Approximate values from a learned model

ML-r2SCAN gives a neutral C vacancy in HgCu(CO3)F2 in Pbcm (C-rich) a defect formation enthalpy ΔHf of 6.61 eV.
ML-r2SCAN+rVV10 gives the (001) surface plane of Fr2Hg3S4 in #15 a VBM depth below vacuum of 4.53 eV.
ML-r2SCAN predicts that the GaAs (100)/CaMg2 interface has an areal energy density of the interface of -1.16 J m⁻².
ML-HSE06 gives Cl6SnTiTl in #2 a predicted bandgap energy of 2.42 eV.
ML-r2SCAN+rVV10 predicts that P63/mcm Hf5Si3(0001) on P6/mmm TaB2(10-12) (remark: this method failed a lab check) has an interface separation energy of 4.47 J m⁻².
ML-r2SCAN predicts that the (111) surface of GaCr2Te4 in Fd-3m has a WF of 4.42 eV.
ML-HSE06 gives O4Te2Zr3 in #139 a predicted bandgap energy of 0.97 eV.
ML-r2SCAN gives Cr4Ge6Ni9Si3Sn3 in #6 a bare plasma frequency ωpl of 2.46 eV.
ML-r2SCAN+rVV10 gives non-crystalline 29.9Ta2O5-45.5ZnO-24.7SiO2 (mol%) (remark: a learned potential made the glass) a Young's modulus of 86 GPa.
ML-r2SCAN+rVV10 predicts that Be7O6S in P63 has an enthalpy of formation of -2.68 eV per atom.
ML-HSE06 with spin–orbit coupling gives the InAlAs (In content 37.5%)/Al0.1875Ga0.8125As0.375P0.625 heterojunction, pseudomorphic on InP(001) (remark: this method failed a lab check) a valence-band edge of In0.375Al0.625As above that of Al0.1875Ga0.8125As0.375P0.625 of -0.26 eV.
ML-r2SCAN with HSE06 band edges predicts that C49-TiSi2 on Ga2AsSb(110) (remark: this method failed a lab check) has a Schottky barrier Φn of 0.10 eV.
ML-r2SCAN predicts that Ba3Ca6Cd2O14Si3 in #2 has a compression modulus of 82 GPa.
ML-r2SCAN with HSE06 band edges gives Si-site Hf in SiC (silicon carbide) in #160 (growth conditions giving the lowest defect formation energy) (remark: further charges may be stable) a defect formation energy E^f for a mid-gap Fermi level of 2.88 eV.
an ML model of the study of a defect (r2SCAN+rVV10, against HSE06's band edges) gives interstitial H in TiS2 in R-3m (remark: further charges may be stable) a defect formation energy for a midgap Fermi level, minimized over the allowed atomic chemical potentials of 0.76 eV.
ML-r2SCAN with HSE06 band edges gives the Si (111)/Ni2In3 interface (remark: this method failed a lab check) a Schottky barrier Φn of 0.58 eV.
ML-r2SCAN gives AlGaMgTe6Zn2 in #31 an average lattice thermal conductivity κL at 300 K without isotope scattering (Boltzmann transport equation, r2SCAN) of 5.2 W/m-K.
an ML model of a dielectric-dependent hybrid with spin–orbit coupling predicts that β-Al0.75In0.5Ga0.75O3/β-Al1.25In0.25Ga0.5O3 on β-AlGaO3(010) (remark: this method failed a lab check) has a valence-band edge of β-Al0.75In0.5Ga0.75O3 above that of β-Al1.25In0.25Ga0.5O3 of 0.25 eV.
ML-r2SCAN+rVV10 with HSE06 band edges predicts that BeTe (111)A (F-43m) with a Cu6Sn5 (001) (C2/c) overlayer, lattice match 3 (remark: this method failed a lab check) has a Schottky barrier Φn of 1.61 eV.
ML-r2SCAN and r2SCAN+rVV10 predicts that Na3P2S8Sm in #174 has a total (electronic + ionic) dielectric constant of 9.3.
ML-r2SCAN+rVV10 with HSE06 band edges predicts that the TiN (001)–Nb2O5 (100) interface has a Schottky barrier Φn of 0.38 eV.
ML-r2SCAN predicts that the (001) surface plane of AgK2S4V in #70 has a VBM depth below vacuum of 4.78 eV.
ML-HSE06 gives Al2Ba8Bi16P3Y7 in #1 a predicted bandgap energy of 0.00 eV.
ML-HSE06 predicts that Rb2Sn4Br3Cl9 in C2/m has a predicted bandgap energy of 2.64 eV.
ML-r2SCAN predicts that Ti2Nb6B in Fm-3m has an αV/3 at 300 K of 6.7 ppm/K.
ML-r2SCAN with HSE06's shift predicts that amorphous Al36Ga35Zr18B11 oxynitride with 50% N (remark: a learned potential made the glass; this method failed a lab check) has a predicted optical gap E_opt from Tauc extrapolation of 3.60 eV.
ML-r2SCAN on a learned potential's paths predicts that vanadium diffusion via vacancies in Fe11LaV in #44 (path: the easiest) has a migration barrier of 1.40 eV.
ML-r2SCAN predicts that the Si (110)/HfN interface has an areal energy density of the interface of 1.37 J m⁻².
ML-r2SCAN+rVV10 gives amorphous As12Ge12Te42Se34 (remark: a learned potential made the glass) a formation energy per atom of 0.00 eV per atom.
ML-r2SCAN predicts that the (10-12) surface plane of Ca2Rh3Si5 in #194 has a sulfur adsorption energy calculated with the r²SCAN functional of -2.05 eV.
ML-r2SCAN with hybrid band edges gives 4H-SiC covered by a-Ge0.6Ta0.4O2.2 (remark: a learned potential made the glass; this method failed a lab check) a conduction-band edge of Ge0.6Ta0.4O2.2 above that of 4H-SiC of 0.65 eV.
ML-r2SCAN gives Al5CaZn4 in #123 an enthalpy of formation of -0.10 eV per atom.